Rough figures, taken from calculations and perturbed at random

Calculations on a pair made of interstitial H and a Ge vacancy in rutile germania (space group P4_2/mnm) with approximate HSE06 (remark: the host may rearrange around v_Ge–H_i(+1); v_Ge–H_i can rearrange into a lower defect; v_Ge(0) can rearrange into a lower defect; the host may rearrange around v_Ge(0); v_Ge can rearrange into a lower defect) yield a binding energy ((V_Ge-H_i)• formed from V_Ge× + H_i•, positive = bound) of 1.87 eV.
With approximate HSE06, we obtain for a pair made of a N-on-O substitution and a Hf-on-Zr substitution in m-zirconium dioxide (remark: Hf_Zr–N_O(+5) may not be converged) a transition level ε(+5/+4) measured from the VBM of 0.64 eV.